Estimated by a model fitted to DFT

Calculations on the O_Al substitutional defect as a nearest neighbour of one O atom in an interstitial position in alpha-Al2O3 (R-3c) with surrogate HSE06 yield a binding energy with pair and constituents neutral of 2.26 eV.
Calculations on S occupying one O site immediately neighbouring the Cu interstitial in rutile SnO2 with ML-HSE06 yield a complex binding energy with E_F at the conduction band's bottom of 0.47 eV.
Calculations on a C atom occupying a Ga site next to a missing O atom in β-Ga2O3 with ML-predicted HSE06 yield an association energy for C_Ga(+1) + v_O(+2) → C_Ga–v_O(+3) of 0.85 eV.
Calculations on a complex of a N_As substitution and Sc in place of one Ga atom in ZB GaAs with surrogate HSE06 yield a pair binding energy for a Fermi level at the valence band's top of 0.54 eV.
Calculations on O occupying one C site immediately neighbouring the C_i defect in diamond with ML-HSE06 yield a fixed-charge binding energy for O_C(+1) + C_i(+1) → O_C–C_i(+2) of 3.81 eV.
Calculations on Ge on Sr's site next to interstitial H in tetragonal SrTiO3 (I4/mcm) with ML-estimated HSE06 yield a pair binding energy (Ge_Sr(+2) + H_i(+1) → Ge_Sr–H_i(+3)) of 0.49 eV.
With ML-predicted HSE06, we obtain for one Hf atom in place of a host Al atom next to the Mo-on-Al substitution in rhombohedral LaAlO3 a binding energy (positive if they attract) (Fermi level at mid-gap) of -0.19 eV.
Calculations on C on O's site next to Si on Be's site in wurtzite BeO with ML-predicted HSE06 yield a stabilization energy of the pair in C_O(-2) + Si_Be(0) → C_O–Si_Be(-2) of 1.74 eV.
With ML-estimated HSE06, we obtain for La substituting for Mo next to interstitial Mn in 2H-MoS2 (P63/mmc) a defect-pair binding energy for La_Mo(-1) + Mn_i(+1) → La_Mo–Mn_i(0) of 0.71 eV.
With ML-HSE06, we obtain for one Sr atom in place of a host Ca atom as a nearest neighbour of the Al-on-Ca substitution in CaF2 (Fm-3m) a binding energy of the pair in charge state +1 of 0.28 eV.
With estimated HSE06, we obtain for substitutional Te on the O sublattice paired with a Te_O substitution in alpha-quartz SiO2 a binding energy with the Fermi level at the valence band's top of -0.05 eV.
Calculations on Fe on Ga's site next to Hf on Ga's site in zinc-blende GaP with ML-HSE06 yield a binding energy (positive if they attract) (Fe_Ga(0) + Hf_Ga(+1) → Fe_Ga–Hf_Ga(+1)) of 0.13 eV.